All values below are estimates from a machine-learned model of what the named method would give, not calculations or measurements. Some random noise has been added.

According to ML-predicted HSE06, the pair binding energy (energy of the isolated neutral defects minus that of the neutral pair) for a single Mg atom replacing Si and Ni at an interstitial site on neighbouring sites in HfSiO4 equals 6.9 eV.
ML-predicted HSE06 puts the binding energy (energy released when two neutral defects form a neutral pair) for the Li_i defect and the S interstitial in adjacent positions in the wurtzite ZnO lattice at 2.1 eV.
Going by ML-predicted r2SCAN, the best-site segregation energy for one Cu atom in an interstitial position located at the SiGe(001)/Re boundary (remark: an idealized interface) should be -1.1 eV.
Method: ML-predicted r2SCAN; property: interface segregation energy; structure: NbC on Si(001) with interstitial Cr at the interface (remark: an idealized interface); value: -2.8 eV.
With exchange and correlation described by ML-predicted HSE06, the neutral complex binding energy for the nearest-neighbour configuration of C on the N sublattice and the Se-on-O substitution in Si2N2O (Cmc21) is 0.7 eV.
The ML-predicted HSE06 number for the binding energy of a single Al interstitial as a nearest neighbour of one H atom in place of a host O atom in LaAlO3 (R-3c) (remark: all defects neutral) is about 1.7 eV.
Density functional theory with ML-predicted HSE06 puts the pair stabilization energy (energy saved by combining two neutral defects into a neutral complex) for a defect pair in monolayer MoSe2 with the Nb-on-Mo substitution next to the Si-on-Mo substitution at about 0.5 eV.
ML-predicted r2SCAN | a substitutional Bi atom at the interface of Zn on SiGe(110) (remark: an idealized interface) | segregation energy (minimum dopant energy over interface sites minus its energy within the semiconductor) | about -1.25 eV
The value we adopt for the ML-predicted HSE06 pair binding energy of a defect pair in SiGe, ordered as zinc blende (the real alloy is random) with an interstitial F atom next to Re on the Si sublattice (remark: all defects neutral) is 1.9 eV.
Result for interstitial Ru and Pt on the Ca sublattice in adjacent positions in the CaF2 (Fm-3m) lattice, ML-predicted HSE06 level, binding energy (separated minus paired, all defects neutral): 2.90 eV.
Applied to Mg on a host lattice site where amorphous Ba0.8La0.2O1.1 meets Si(001) (remark: an idealized interface; a learned potential made the glass), ML-predicted r2SCAN gives the energy of segregation (dopant at the optimal interface site minus dopant in the semiconductor) as about -2.71 eV.
Modelling one H atom in an interstitial position located at the Si(001)/amorphous In0.8Nb0.2O1.7 boundary (remark: an idealized interface; a learned potential made the glass) with ML-predicted r2SCAN, one finds that the interfacial segregation energy (energy at the preferred interface site, taking the semiconductor interior as zero) is -1.9 eV.
With exchange and correlation described by ML-predicted r2SCAN, the solute segregation energy (energy with the dopant at its preferred interface site less that with it in the semiconductor) for interstitial vanadium located at the Si(001)/Ti boundary (remark: an idealized interface) is -3.09 eV.
